# Values estimated by a neural network (not first-principles results)

Formula; Space group; Functional; Atomisation energy per atom [eV/atom]
zirconium monosulfide (ZrS); Pnnm, #58; ML-r2SCAN+rVV10; 6.3
Er2Ni3Cu4; Fmmm, #69; ML-DFT-r2SCAN; 4.5
Ca2PdGe3; P6/mmm, #191; ML-DFT-r2SCAN; 4.0
Cu(NH3)2CO3; P21/c, #14; ML-r2SCAN+rVV10; 4.1
BaTeSe3; Pna21, #33; ML-r2SCAN+rVV10; 3.6
Rh12Ca8Be; C2/m, #12; ML-DFT-r2SCAN; 4.5
phosphoryl fluoride (POF3); Pc, #7; ML-r2SCAN+rVV10; 4.5
Sn15GeS32; P1; ML-DFT-r2SCAN; 3.5
GeIr4V3; I4/mmm, #139; ML-DFT-r2SCAN; 6.4
MnAu3B3; Pm, #6; ML-r2SCAN+rVV10; 4.9
B2H7C4SeO; P-1, #2; ML-r2SCAN+rVV10; 4.7
La2Pd5Pt5; Pmmm; ML-DFT-r2SCAN; 5.5
InGa3O6; Cm; ML-DFT-r2SCAN; 4.8
TiV5; C2/m, #12; ML-DFT-r2SCAN; 4.6
YGeNbSe5; P1, #1; ML-r2SCAN+rVV10; 4.6
V4WMn3; I-42m, #121; ML-DFT-r2SCAN; 4.6
YAl2BiO4Se2; Cm, #8; ML-r2SCAN+rVV10; 5.6
Sc2Ti2Ni2SbRu; Immm, #71; ML-DFT-r2SCAN; 5.0
Nb6FeOs5Rh3; C2/m, #12; ML-DFT-r2SCAN; 7.0
K5Mg3AgCSO7; P1; ML-r2SCAN+rVV10; 4.3
La2TaSiNi4; P42/ncm; ML-DFT-r2SCAN; 5.3
P4Te3S3; Cm, #8; ML-r2SCAN+rVV10; 3.0
LaPdIn3; P63/mmc, #194; ML-DFT-r2SCAN; 3.7
MnNiPtIn; F-43m, #216; ML-DFT-r2SCAN; 4.4
Ru3Zr2; P4/mbm, #127; ML-r2SCAN+rVV10; 6.8
SNiRhCu; Cm, #8; ML-DFT-r2SCAN; 4.4
NiSb2S4; C2/m, #12; ML-r2SCAN+rVV10; 3.6
TaTi2Ni; P4/mmm, #123; ML-DFT-r2SCAN; 5.6
Ca3Pt2S4; C2/m; ML-DFT-r2SCAN; 4.8
HgInGaS4; P-1, #2; ML-r2SCAN+rVV10; 3.3
Y5Sn4; P21/c, #14; ML-DFT-r2SCAN; 4.6
Mg4Cu5Ni4Pt5; Cmcm, #63; ML-DFT-r2SCAN; 4.4